Machine-learning estimates, not calculations

Calculations on a film of orthorhombic RbO(011) on orthorhombic InI(001) with ML-estimated r2SCAN+rVV10 yield a work of separation of 0.26 J/m².
With ML-estimated r2SCAN+rVV10, we obtain for a film of cubic LaRh2(100) on bcc Nb(110) a work of separation of 3.86 J/m².
With ML-estimated r2SCAN+rVV10, we obtain for a film of pyrochlore Bi2Ir2O7(110) on cubic Ni3Ge(110) a work of separation of 3.32 J/m².
With ML-estimated r2SCAN+rVV10, we obtain for a film of C40 TaGe2(10-10) on tetragonal FeNi(101) a work of separation of 3.23 J/m².
With ML-estimated r2SCAN+rVV10, we obtain for P63/mmc Ru(0001) on P21/m TaSe3(001) a work of separation of 2.14 J/m².
Calculations on Fm-3m Pt(111) on F-43m ErNiSb(110) with ML-estimated r2SCAN+rVV10 (remark: this method failed a lab check: work of separation) yield a work of separation of 3.5 J/m².
Calculations on Fm-3m VH2(111) on P21 HfZrO4(102) [ferroelectric hafnia (210)] with ML-estimated r2SCAN+rVV10 (remark: this method failed a lab check: work of separation) yield a work of separation of 1.12 J/m².
Calculations on a film of trigonal IrGe4(10-11) on cubic Sc3InN(100) with ML-estimated r2SCAN+rVV10 yield a work of separation of 2.62 J/m².
With ML-estimated r2SCAN+rVV10, we obtain for a film of B2 TiRe(100) on antiperovskite Na3OCl(100) (remark: this method failed a lab check: work of separation) a work of separation of 2.23 J/m².
With ML-estimated r2SCAN+rVV10, we obtain for a film of tetragonal Ta2Si(101) on α-Pt2Si(100) a work of separation of 4.01 J/m².
With ML-estimated r2SCAN+rVV10, we obtain for a film of rhombohedral RbHoS2(10-11) on rhombohedral Bi2Te3(0001) a work of separation of 0.22 J/m².
With ML-estimated r2SCAN+rVV10, we obtain for a film of trigonal ZrTe2(0001) on tetragonal TaP(101) a work of separation of 0.59 J/m².
With ML-estimated r2SCAN+rVV10, we obtain for P-3m1 Ta2C(01-11) on Cmcm Sr2Ta2O7(010) (remark: this method failed a lab check: work of separation) a work of separation of 1.29 J/m².
With ML-estimated r2SCAN+rVV10, we obtain for a film of cubic LaTe(100) on tetragonal CuAu(101) a work of separation of 1.82 J/m².
Calculations on a film of tetragonal CuAl2(110) on hexagonal Tm(0001) with ML-estimated r2SCAN+rVV10 yield a work of separation of 3.07 J/m².
Calculations on a film of trigonal MgBe2N2(0001) on monoclinic ScAl3N4(010) [wurtzite (11-20)] with ML-estimated r2SCAN+rVV10 yield a work of separation of 1.69 J/m².
With ML-estimated r2SCAN+rVV10, we obtain for Sn-terminated Ti2SnC(0001) with a Pt(001) overlayer (remark: this method has passed no lab check, and failed one on pairs that react) a work of separation of 4.01 J/m².
With ML-estimated r2SCAN+rVV10, we obtain for a film of rhombohedral Ti8C5(01-12) on tetragonal AgInS2(101) (remark: this method failed a lab check: work of separation) a work of separation of 2.48 J/m².
Calculations on a film of hexagonal NbN(10-11) on cubic YMg(110) with ML-estimated r2SCAN+rVV10 yield a work of separation of 2.78 J/m².
Calculations on a film of orthorhombic RuB2(001) on L12 HfIr3(111) with ML-estimated r2SCAN+rVV10 yield a work of separation of 4.52 J/m².
With ML-estimated r2SCAN+rVV10, we obtain for MoB2(01−12) with an Au(001) overlayer (remark: this method has passed no lab check, and failed one on pairs that react) a work of separation of 2.95 J/m².
Calculations on a film of hexagonal Mg(0001) on rhombohedral NaScO2(10-14) with ML-estimated r2SCAN+rVV10 (remark: this method failed a lab check: work of separation) yield a work of separation of 0.43 J/m².
Calculations on I-4 Cu2ZnSnS4(001) on Pm-3m K3OI(100) with ML-estimated r2SCAN+rVV10 yield a work of separation of 1.44 J/m².
Calculations on a film of cubic ZrRh3(110) on trigonal SiTe2(10-10) with ML-estimated r2SCAN+rVV10 yield a work of separation of 3.34 J/m².
With ML-estimated r2SCAN+rVV10, we obtain for a film of phase III KNO3(11-20) on orthorhombic ZnGeN2(100) a work of separation of 0.64 J/m².
Calculations on a film of L12 CuAu3(111) on hexagonal Ta2GaC(0001) with ML-estimated r2SCAN+rVV10 yield a work of separation of 3.99 J/m².
Calculations on TiAl(101) on Nb2O5(111) (B-type pentoxide structure) with ML-estimated r2SCAN+rVV10 (remark: this method failed a lab check: a work of adhesion's change between two substrates) yield a work of separation of 2.27 J/m².
Calculations on a film of hexagonal Mg(0001) on hexagonal NiSb(10-11) with ML-estimated r2SCAN+rVV10 yield a work of separation of 1.98 J/m².
Calculations on a film of tetragonal Sn(100) on hexagonal NbB2(10-11) with ML-estimated r2SCAN+rVV10 yield a work of separation of 1.55 J/m².
With ML-estimated r2SCAN+rVV10, we obtain for a film of tetragonal Mo2B(101) on cubic CaTe(100) (remark: this method failed a lab check: work of separation) a work of separation of 1.41 J/m².
With ML-estimated r2SCAN+rVV10, we obtain for a film of fcc Rh(100) on rhombohedral Bi2Te2Se(0001) (remark: this method failed a lab check: work of separation) a work of separation of 1.71 J/m².
With ML-estimated r2SCAN+rVV10, we obtain for I4/mmm Ba2ZnN2(101) on Cmcm Sr2Ta2O7(010) a work of separation of 0.69 J/m².